Calculated results with some random noise added

Crystal & Space group & Case & Method & Remark & Result \\
\hline
α-Al2O3 & - & C atom occupying an O site next to a vacant O site & approximate HSE06 & C_O–v_O(+5) can rearrange into a lower defect; C_O–v_O(+5) may not be converged & pair binding energy (C_O(+3) + v_O(+2) → C_O–v_O(+5)) -1.19 eV \\
monoclinic HfO2 & - & complex of substitutional Mg on the Hf sublattice and S at an O site & approximate HSE06 & - & transition level above valence band (+2/0) 2.98 eV \\
ZB GaAs & - & O in place of one As atom beside As at a Ga site & approximate HSE06 & - & binding energy of the neutral pair 1.75 eV \\
diamond-cubic Ge & Fd-3m & complex of Al replacing a Ge atom and Al at a Ge site & approximate HSE06 & - & binding energy associated with Al_Ge(-1) + Al_Ge(-1) → Al_Ge–Al_Ge(-2) -1.08 eV \\
silicon & - & +1 state of interstitial N & approximate r2SCAN & The lowest form's or the saddle's largest moves, in the smaller cell and then in HSE06, add up to over 0.8 Å, so HSE06's value is less sure & diffusion barrier (along [0 1 1]) 1.06 eV \\
monoclinic ZrO2 & P21/c & vacant O site adjacent to Sc occupying one Zr site & approximate HSE06 & - & pair binding energy (Sc_Zr(0) + v_O(+2) → Sc_Zr–v_O(+2)) 0.5 eV \\
HfZrO4 & Pc & Ta replacing a Hf atom beside a Sc atom occupying a Hf site, an ordered alloy & approximate HSE06 & the host may rearrange around Sc_Hf(+1) & pair binding energy for a Fermi level at the host's own trapped hole's level -0.42 eV \\
β-Ga2O3 & - & Si on the Ga site paired with a Si atom occupying a Ga site & approximate HSE06 & - & complex binding energy with E_F at the host's own trapped hole's level -0.2 eV \\
rutile TiO2 & P42/mnm & Al_Ti substitutional defect paired with substitutional Nb on the Ti site at nearest-neighbour distance & approximate HSE06 & sensitive to the host's soft mode & binding energy (positive if they attract) (Fermi level at the host's own trapped electron's level) 0.08 eV \\
zinc-blende GaSb & F-43m & Be on Ga's site next to Si on Sb's site & approximate HSE06 & - & binding energy (positive if they attract) (Fermi level at the conduction band's bottom) -0.58 eV \\
zinc-blende InP & - & In vacancy adjacent to substitutional Si on the In site & approximate HSE06 & Si_In–v_In can rearrange into a lower defect & distance of the 0/-1 level below the conduction band 0.79 eV \\
hexagonal La2O3 & - & interstitial Si atom [0] & approximate r2SCAN & - & migration barrier (within the (0 0 1) plane) 0.75 eV \\
α-quartz SiO2 & P3221 & H_i defect as a nearest neighbour of Al on the Si sublattice & approximate HSE06 & Al_Si–H_i(-2) is lower with its parts further apart & binding energy (positive if they attract) (Al_Si(-1) + H_i(-1) → Al_Si–H_i(-2)) -1.23 eV \\
In2O3 & Ia-3 & Sb on interstitial sites with charge +5, bixbyite & approximate HSE06 & In r2SCAN a form with the displaced host atom further from the guest, or the host further rearranged, lies up to 1.4 eV below the lowest compact form & kinetic barrier to long-range diffusion (in all three dimensions) 1.35 eV \\
wurtzite GaN & - & first-neighbour pair formed by Al on the Ga sublattice and the Be interstitial & approximate HSE06 & at or just beyond a band edge in HSE06 & transition level for +2/+1 relative to the VBM 2.94 eV \\
4H-SiC & - & complex of P occupying one C site and the C monovacancy at nearest-neighbour separation & approximate HSE06 & - & transition level above valence band (+3/+2) 1.24 eV \\